Neural-network predictions for materials that may not exist (not calculations):

ML-DFT-r2SCAN predicts that orthorhombic La₄Ni₃Os (No. 25) has a predicted energy gap of 0.00 eV. an ML model of a learned potential predicts that glassy Ga₂₅S₄₉As₂₆ has a specific mass of 3.50 g cm⁻³. ML-DFT-r2SCAN predicts that amorphous Si77Ca23 oxynitride with 17% N (remark: a learned potential made the glass) has a low-frequency dielectric constant of 6.90. ML-DFT-HSE06 predicts that a (110)-oriented surface of orthorhombic CsSi₃As₃ (No. 55) (from the bulk band edges) has a valence band maximum below the vacuum level of 3.82 eV.